Neural-network predictions (not calculations).

Within ML-DFT (r2SCAN), Ba$_6$NiAg$_2$F$_{21}$ [P2$_1$/c, monoclinic] is found to have a heat of formation of -3.08 eV atom⁻¹.
NaAg$_3$Ge$_6$ [Pnma, orthorhombic] was studied in ML-DFT (r2SCAN) (remark: without LO-TO splitting), where its highest Γ-point phonon frequency equals 248 cm^-1.
LaYSc$_2$O$_6$ [P$\bar{1}$, triclinic] was studied in ML-r2SCANh (remark: without LO-TO splitting), where its highest Γ-point phonon frequency equals 673 cm^-1.
AgAl(SO4)2 [C2/m] was studied in ML-DFT (r2SCAN), where its static relative permittivity equals 7.3.
Within ML-r2SCAN+rVV10, MgGeP$_2$(100) (I$\bar{4}$2d) on a PbZrO$_3$(100) (Pbam) substrate (remark: this method failed a lab check) is found to have a separation work of 1.03 J m-2.
Within ML-r2SCAN with HSE06's shift, amorphous N70B30 oxide (remark: a learned potential made the glass; this method failed a lab check) is found to have an estimated Tauc-plot optical bandgap of 4.51 eV.
a Hf$_2$Ga$_3$ contact on AlGaN$_2$(0001) was studied in ML-r2SCAN with HSE06 band edges (remark: this method failed a lab check), where its Schottky barrier to the conduction band equals 1.05 eV.
Within an ML model of the study of adsorption in HSE06+D4 (starting from r2SCAN+rVV10's structures), the (131) facet of Mn$_5$Sc$_6$ [Cmmm, orthorhombic] is found to have an E$_{ads}$ of CO (HSE06+D4) of -3.29 eV.
Within ML-DFT (r2SCAN), Nd3Pu2Ir9C6 [P6/mmm] (remark: 4f levels left out) is found to have an estimated electronic band gap of 0.00 eV.
Within ML-DFT (r2SCAN), K in the Ti matrix (T = 450 K) is found to have a ΔG$_{seg}$ (bulk → GB) of -0.56 eV.
Within ML-hybrid DFT (HSE06), K$_3$Y$_2$ScO$_6$ [C2/m, monoclinic] is found to have an estimated electronic band gap of 5.59 eV.
Within ML-DFT (r2SCAN), the Nb$_3$Lu–a-HfSiO$_4$ interface (remark: a learned potential made the glass; this method failed a lab check) is found to have an effective work function of 3.79 eV.